Surrogate-model predictions

| formula | theory | remark | result |
|---|---|---|---|
| tetragonal zirconia(100)/sodium lutetium sulfide (10$\bar{1}$4) junction | ML-r2SCAN+rVV10 | - | separation work 0.85 J/m^2 |
| lead(111) bonded to tantalum pentoxide (110) | ML-r2SCAN+rVV10 | this method failed a lab check: a work of adhesion's change between two substrates | ideal work of separation (W$_{sep}$) 0.56 J/m^2 |
| P63/mmc ScTe(10-13) on P63/mmc CrSb(0001) | ML-r2SCAN+rVV10 | - | separation work 1.51 J/m^2 |
| bismuth oxysulfide (021)/potassium hexachloropalladate(IV) (111) junction | ML-r2SCAN+rVV10 | - | separation work 0.33 J/m^2 |
| palladium(001) bonded to niobium pentoxide (111) | ML-r2SCAN+rVV10 | this method failed a lab check: a work of adhesion's change between two substrates | ideal work of separation (W$_{sep}$) 1.13 J/m^2 |
| strontium cyanamide (11$\bar{2}$0)/beryllium silicon nitride (010) junction | ML-r2SCAN+rVV10 | - | separation work 1.37 J/m^2 |
| platinum silicide (101)/nickel monoaluminide (110) junction | ML-r2SCAN+rVV10 | - | separation work 2.92 J/m^2 |
| bismuth dioxide (100)/Al$_{5}$C$_{3}$N(0001) junction | ML-r2SCAN+rVV10 | - | separation work 0.93 J/m^2 |